Surrogate-model predictions

zinc-blende GaAs, F at an interstitial site and a single Fe interstitial side by side by estimated HSE06 => energy lowering upon pairing, F_i(-1) + Fe_i(0) → F_i–Fe_i(-1) 0.28 eV
beta-Ga2O3 in C2/m, Cl on O's site next to Mo on Ga's site by ML-predicted HSE06 (remark: shallow levels aren't counted) => E(+2/+1) − E_VBM 2.57 eV